Estimated by a model fitted to DFT

[ML-estimated r2SCAN+rVV10] film of fcc Al(100) on orthorhombic Nb3B4(001): ideal work of separation = 3.93 J/m2
[ML-estimated r2SCAN+rVV10] F-43m GaN(100) on Fm-3m LuN(100): ideal work of separation = 2.46 J/m2
[ML-estimated r2SCAN+rVV10] P-6m2 WC(10-10) on P6/mmm HfB2(10-11): ideal work of separation = 4.33 J/m2
[ML-estimated r2SCAN+rVV10] film of hexagonal Nb2GaC(0001) on tetragonal Cu2ZnGeSe4(101) (remark: this method failed a lab check: work of separation): ideal work of separation = 3.33 J/m2
[ML-estimated r2SCAN+rVV10] film of δ-Ni2Si(100) on cubic Na2Se(110) (remark: this method failed a lab check: work of separation): ideal work of separation = 1.2 J/m2
[ML-estimated r2SCAN+rVV10] P4/mmm CoPt(101) on Fm-3m TiN(100): ideal work of separation = 2.28 J/m2
[ML-estimated r2SCAN+rVV10] film of cubic YZn(100) on tetragonal PbClF(001) (remark: this method failed a lab check: work of separation): ideal work of separation = 1.5 J/m2
[ML-estimated r2SCAN+rVV10] film of MAX-phase Ti2GaN(0001) on cubic ScPt(111): ideal work of separation = 3.79 J/m2
[ML-estimated r2SCAN+rVV10] film of cubic AuZn(100) on hexagonal AlB2(0001): ideal work of separation = 2.52 J/m2
[ML-estimated r2SCAN+rVV10] VN(110) (rock salt type)–Hf(0001) interface (remark: this method has passed no lab check, and failed one on pairs that react): ideal work of separation = 4.9 J/m2
[ML-estimated r2SCAN+rVV10] film of monoclinic AlNbO4(20-1) on monoclinic BiO2(100): ideal work of separation = 1.13 J/m2
[ML-estimated r2SCAN+rVV10] film of cubic KBr(100) on cubic PbSe(100): ideal work of separation = 0.24 J/m2